Crystal & Space group & Functional & Remark & Highest Γ-point phonon frequency [cm⁻¹] \\
\hline
K3AcDy2Te6 & R3 & ML-r2SCAN+rVV10 & without LO-TO splitting & 150 \\